Machine-learning estimates, not calculations

| formula | method | remark | work of separation [J/m²] |
|---|---|---|---|
| Li(110) deposited on tungsten carbide-structured MoC(10−11) | surrogate r2SCAN+rVV10 | this method has passed no lab check, and failed one on pairs that react | 2.09 |
| SrRuO3(010) [Pnma] covered by Ir3Si4(100) [Pnma] | surrogate r2SCAN+rVV10 | - | 3.6 |
| Cr2AlC(0001) [P6_3/mmc] covered by HfH2(101) [I4/mmm] | surrogate r2SCAN+rVV10 | - | 3.6 |
| C(110) [Fd-3m] covered by CoGa(110) [Pm-3m] | surrogate r2SCAN+rVV10 | this method failed a lab check: work of separation | 3.9 |